Predictions of a model fitted to DFT for possibly hypothetical materials (not simulated directly):

According to ML-r²SCAN and HSE06, CsCu2(SeO4)2(OH)2 (No. 12) has a static εr of 6.7.

At the ML-r²SCAN+rVV10 with HSE06 band edges level, the cubic NdSe(100)/cubic AlSb(100) contact, lattice match 2 (remark: this method failed a lab check; 4f levels left out) shows an n-type SBH of 0.87 eV.

At the ML-HSE level, Ca4AsPN6(0 1 1) surface (No. 2) (from the bulk band edges) shows an ionization energy of 3.78 eV.

According to ML-r²SCAN, BaCuSn2Ge (No. 166) has a bulk modulus K of 51.8 GPa.